Properties predicted by machine learning for possibly hypothetical materials (not calculations):

ML-r²SCAN+rVV10 with HSE06 band edges predicts that CaWO₄(001)/SrO₂(001) has a valence band offset ΔEv (positive if lower in SrO₂) of -2.08 eV.
ML-r²SCAN with HSE06's shift predicts that amorphous Y52Lu24Na13Ti11 oxide (remark: a learned potential made the glass; this method failed a lab check) has a predicted Tauc bandgap Eg of 4.54 eV.
ML-DFT (r2SCAN) gives a neutral Se vacancy in SnGeSeS in Pmn21 (Se-rich) an E_form of 2.31 eV.
ML-r²SCAN with HSE06 band edges predicts that Mn replacing Y in TlYS2 in #166 (remark: further charges may be stable) has a trap level Et − Ev (0/1-) of 0.32 eV.
ML-r²SCAN+rVV10 predicts that ZrTe₅(021) on top of Ge(110), coincidence cell 2 (remark: this method failed a lab check) has a work of separation of 0.73 J/m^2.
ML-DFT (r2SCAN) predicts that Ag₂MgS₄Sn in Pc (temperature: 300) has an average lattice thermal conductivity κL at 300 K without isotope scattering (Boltzmann transport equation, r2SCAN) of 0.63 W/(m K).
ML-DFT (r2SCAN) predicts that a dilute Sn solute in Re in P6₃/mmc has a solution energy E_sol (elemental solute reference) of 1.31 eV.
ML-hybrid DFT (HSE06) predicts that AlO₆Sr₂U in C2/c has a predicted E_gap of 4.02 eV.